Rough figures, taken from calculations and perturbed at random

| Formula | Symmetry | System | Theory | Remark | Result |
|---|---|---|---|---|---|
| α-quartz SiO2 | P3221 | C on O's site next to interstitial F | approximate HSE06 | C_O–F_i(+3) can rearrange into a lower defect; C_O–F_i(+3) may not be converged; C_O–F_i can rearrange into a lower defect; the host may rearrange around C_O–F_i(+3) | thermodynamic charge transition level (+3/+1) from the valence band 0.97 eV |
| GaSb | F-43m | Y migration by the vacancy mechanism, zinc-blende, on Ga's site, paired with a vacancy of Ga, charge -3 | approximate r2SCAN | The lowest form's or the saddle's largest moves, in the smaller cell and then in HSE06, add up to over 0.8 Å, so HSE06's value is less sure | migration enthalpy (in all three dimensions) 2.18 eV |
| bixbyite In2O3 | - | substitutional nitrogen on the oxygen sublattice next to silicon in place of one indium atom | approximate HSE06 | - | reaction energy gain for N_O(+3) + Si_In(+1) → N_O–Si_In(+4) 1.03 eV |
| wurtzite GaN | P63mc | lithium on the gallium site next to an extra, interstitial beryllium atom | approximate HSE06 | Li_Ga–Be_i(0) can rearrange into a lower defect; Li_Ga–Be_i(0) is lower with its parts further apart; Li_Ga–Be_i can rearrange into a lower defect | binding energy associated with Li_Ga(-2) + Be_i(+2) → Li_Ga–Be_i(0) 3.53 eV |